ML-r²SCAN+rVV10 gives PdAsTe4 (P2/m) a bulk modulus of 50.3 GPa.
ML-r2SCAN predicts that Ru3Si on amorphous HfO2 (remark: a learned potential made the glass; this method failed a lab check) has a metal gate effective work function of 4.34 eV.
ML-r2SCAN gives Sc2CoNi24Ir5Ru (P31m) a shear modulus of 100 GPa.
ML-r2SCAN predicts that Mg6PN3 (Ia-3) has a predicted band gap of 1.69 eV.
ML-HSE06 + spin-orbit coupling predicts that GaP/In0.125Ga0.875As on InP(001) (remark: this method failed a lab check) has a barrier height for electrons going from GaP to In0.125Ga0.875As of -0.23 eV.
ML-r2SCAN predicts that TiRuAl (Pnma) has a heat of formation of -0.64 eV atom⁻¹.
ML-r²SCAN+rVV10 gives the (001) surface of Cs2WSe4 (Pnma) (from the bulk band edges) an ionization potential (IP) of 4.82 eV.
ML-r²SCAN with HSE06 band edges gives a film of YCu2 on F-terminated diamond (110) (remark: this method failed a lab check) a Schottky barrier Φn of 0.64 eV.
ML-r²SCAN with HSE06 band edges gives a hydrogen interstitial in Ag2Al2TeS3 (C2) (in the growth that favours it most) (remark: further charges may be stable) a formation energy with the Fermi level at midgap of 1.57 eV.
ML-r²SCAN+rVV10 predicts that the (11-1) surface of TaI3Cl (C2/m) has an ionization potential (IP) of 6.04 eV.
ML-DD-RSH-CAM gives In on Cd's site in Cu2CdSiS4 (Pmn21) (remark: further charges may be stable) an E(0/+1) - E_VBM of 2.12 eV.
ML-r2SCAN predicts that a neutral missing oxygen atom in Y6MoO12 (R-3) (O-rich) has a formation enthalpy of 4.67 eV.
ML-r²SCAN+rVV10 gives Cd2Sb3Br (C2/c) a heat of formation of -0.28 eV atom⁻¹.
ML-r²SCAN+rVV10 gives Nb4BiMo3O12 (Pmma) a heat of formation of -2.26 eV atom⁻¹.
ML-r²SCAN+rVV10 gives amorphous Sb0.29Se0.35S0.36 (remark: a learned potential made the glass) a ΔE_form of -0.09 eV atom⁻¹.
ML-r²SCAN+rVV10 gives the (201) surface of Ra4HgSb (Cmmm) an E_surf of 0.37 J/m2.
ML-r²SCAN+rVV10 gives CeAgSb2 (P4/nmm) a predicted band gap of 0.00 eV.
ML-DD-RSH-CAM gives a missing germanium atom in Ge5Si11 (P1) (remark: further charges may be stable) an E(0/+1) - E_VBM of 0.12 eV.
ML-HSE06 + spin-orbit coupling predicts that the junction between gallium phosphide and In0.125Ga0.875As0.4375P0.5625 (substrate: Ge(001)) (remark: this method failed a lab check) has a barrier height for holes going from GaP to In0.125Ga0.875As0.4375P0.5625 of -0.09 eV.
ML-HSE06 gives K5IBr4 (P2/c) a predicted band gap of 5.13 eV.
ML-r2SCAN gives Y6Ga2C (Fm-3m) a Drude plasma energy ħΩ_p of 2.27 eV.
ML-r2SCAN gives the (010) surface of SrCPH6I3 (Pm) an E_surf of 0.10 J/m2.
ML-r²SCAN+rVV10 with HSE06 band edges gives copper (111)/beryllium telluride (111)A, fit 3 (remark: this method failed a lab check) a Schottky barrier Φn of 1.47 eV.
ML-r2SCAN predicts that Np2PaO7F (Cmmm) has a predicted band gap of 0.68 eV.